Estimated by a model fitted to DFT

## MgO (Fm-3m), single Re atom replacing Mg with one F atom in place of a host O atom as its nearest neighbour
surrogate HSE06 results
defect-pair binding energy for F_O(+1) + Re_Mg(+1) → F_O–Re_Mg(+2): -0.48 eV

## cubic diamond (C), first-neighbour pair formed by Mg occupying one C site and K at an interstitial site
surrogate HSE06 results
binding energy (positive if they attract) (Mg_C(-2) + K_i(+1) → Mg_C–K_i(-1)): 3.24 eV

## α-Al2O3 (R-3c), 1NN complex of one Ga atom in place of a host Al atom with La at a site normally held by Al
surrogate HSE06 results
remark: shallow levels aren't counted
transition level above valence band (0/-2): 7.32 eV

## monoclinic ZrO2, mobile interstitial Ti [+1]
surrogate r2SCAN results
energy barrier for diffusion (excluding formation): 2.73 eV

## alpha-quartz SiO2 (P3221), substitutional Ga on the Si sublattice beside Ag replacing a Si atom
ML-HSE06 results
binding energy (positive if they attract) (Ag_Si(-1) + Ga_Si(-1) → Ag_Si–Ga_Si(-2)): -0.02 eV

## wurtzite GaN, gallium atom at an interstitial site next to interstitial lithium
ML-estimated HSE06 results
binding energy (positive if they attract) (Ga_i(+1) + Li_i(+1) → Ga_i–Li_i(+2)): -0.11 eV

## hexagonal La2O3 (P-3m1), Si_O-Li_i pair
ML-predicted HSE06 results
remark: shallow levels aren't counted
energy of the +1/0 transition above the valence band top: 3.31 eV

## 4H-SiC, substitutional Sb on the Si site next to an extra N atom between lattice sites
ML-estimated HSE06 results
binding energy with pair and constituents neutral: 1.58 eV

## β-Si3N4 (P63/m), Sr on Si's site next to a vacancy of Si
estimated HSE06 results
remark: shallow levels aren't counted
location of ε(-4/-5) above the valence band edge: 3.96 eV

## zinc-blende ZnS (F-43m), F_S-C_i pair
estimated HSE06 results
remark: shallow levels aren't counted
0/-1 transition level relative to the CBM (downward): 1.42 eV

## rutile SnO2, Mg at a Sn site next to a V_O vacancy
ML-predicted HSE06 results
binding energy of the pair in charge state +1: 1.69 eV

## diamond cubic Si (Fd-3m), Al on Si's site next to interstitial vanadium (V, which isn't a vacancy)
ML-HSE06 results
remark: shallow levels aren't counted
transition level above valence band (+1/0): 0.88 eV